These calculated values have been blurred a little, so none is exact

Task: estimate the approximate HSE06 result for substitutional magnesium next to a lattice vacancy (Mg_C–V_C) in cubic diamond (carbon).
Answer: binding energy of the complex (Mg_C (q = -1) + V_C (q = -1) ⇌ (Mg_C-V_C) (q = -2), positive if bound) 7.49 eV